Learned estimates of DFT results for real and hypothetical materials (not simulated directly).

| Formula | Theory | Remark | Ideal work of separation (W_sep) [J/m^2] |
|---|---|---|---|
| film of beryllium (101̄1) [P6₃/mmc] on sodium bifluoride (112̄0) [R3̄m], coincidence cell 3 | ML-r²SCAN+rVV10 | this method failed a lab check | 0.35 |
| film of tantalum carbide (100) [Fm3̄m] on Rb₂PtS₂ (011) [Immm], coincidence cell 3 | ML-r²SCAN+rVV10 | this method failed a lab check | 0.49 |
| film of InGaSb₂ (100) [P4̄m2] [zincblende (110)] on strontium fluoride (111) [Fm3̄m] | ML-r²SCAN+rVV10 | this method failed a lab check | 0.33 |
| film of yttrium disilicide (101̄0) [P6/mmm] on dititanium nitride (111) [P4₂/mnm] | ML-r²SCAN+rVV10 | this method failed a lab check | 3.43 |
| film of erbium oxyselenide (0001) [P3̄m1] on magnesium diboride (0001) [P6/mmm] | ML-r²SCAN+rVV10 | this method failed a lab check | 1.65 |
| film of zirconium (0001) [P6₃/mmc] on gallium borate (101̄4) [R3̄c] | ML-r²SCAN+rVV10 | this method failed a lab check | 2.53 |
| film of rubidium fluoride (100) [Fm3̄m] on CaMg₂As₂ (0001) [P3̄m1], coincidence cell 2 | ML-r²SCAN+rVV10 | this method failed a lab check | 0.59 |
| film of PdCoO₂ (011̄2) [R3̄m] on copper (110) [Fm3̄m], coincidence cell 4 | ML-r²SCAN+rVV10 | this method failed a lab check | 2.12 |
| film of titanium disilicide (001) [Cmcm] on BaAg₂ (011) [Imma] | ML-r²SCAN+rVV10 | this method failed a lab check | 1.50 |
| film of molybdenum (100) [Im3̄m] on cadmium sulfide (101̄0) [P6₃mc] | ML-r²SCAN+rVV10 | this method failed a lab check | 2.19 |
| film of Sr₂Nb₅O₉ (001) [P4/mmm] on SmSF (001) [P4/nmm] | ML-r²SCAN+rVV10 | this method failed a lab check | 1.04 |
| film of carbon (100) [Fd3̄m] on hafnium triselenide (101) [P2₁/m], coincidence cell 2 | ML-r²SCAN+rVV10 | this method failed a lab check | 1.14 |
| film of ZrPtGe (001) [Pnma] on silica (101) [I4̄2d] | ML-r²SCAN+rVV10 | this method failed a lab check | 2.38 |
| film of xenon difluoride (101) [I4/mmm] on Cu₂HgSiS₄ (110) [Pmn2₁] | ML-r²SCAN+rVV10 | this method failed a lab check | 0.58 |
| film of calcium molybdate (001) [I4₁/a] on AgScSe₂ (101̄0) [P3̄m1] | ML-r²SCAN+rVV10 | this method failed a lab check | 0.65 |
| P21 HfZrO4(001) [ferroelectric hafnia (100)] on Ia-3 Sm2O3(100) | ML-r²SCAN+rVV10 | this method failed a lab check | 1.68 |
| film of nickel subsulfide (101̄1) [R32] on silicon (100) [Fd3̄m], coincidence cell 3 | ML-r²SCAN+rVV10 | this method failed a lab check | 1.79 |
| film of lead chloride (101) [Pnma] on alumina (011̄2) [R3̄c] | ML-r²SCAN+rVV10 | this method failed a lab check | 0.72 |
| film of HfSiS (001) [P4/nmm] on CuAu₃ (111) [Pm3̄m] | ML-r²SCAN+rVV10 | this method failed a lab check | 0.90 |
| film of sodium chloride (100) [Fm3̄m] on molybdenum mononitride (101̄0) [P6₃mc] | ML-r²SCAN+rVV10 | this method failed a lab check | 0.65 |
| film of chromium tetraboride (101) [Pnnm] on gallium nitride (101̄0) [P6₃mc] | ML-r²SCAN+rVV10 | this method failed a lab check | 2.29 |
| film of rubidium iodide (100) [Fm3̄m] on tungsten disulfide (0001) [P6₃/mmc], coincidence cell 2 | ML-r²SCAN+rVV10 | this method failed a lab check | 0.23 |
| film of nickel monosilicide (001) [Pnma] on VTc (100) [Pm3̄m] | ML-r²SCAN+rVV10 | this method failed a lab check | 4.83 |
| film of Cu₂HgGeS₄ (110) [I4̄2m] on indium monotelluride (110) [Fm3̄m], coincidence cell 2 | ML-r²SCAN+rVV10 | this method failed a lab check | 0.66 |